- PtAlTaO<sub>6</sub> (space group No. 102): ML-DFT-r2SCAN ionic contribution to the dielectric constant 10.5
- Sr<sub>4</sub>YLuIn<sub>2</sub>Cu<sub>4</sub>O<sub>14</sub> (space group No. 1): ML-r2SCAN+U shifted to the HSE06 gap estimated onset–gap separation (E<sub>onset</sub> − E<sub>gap</sub>) 0.410 eV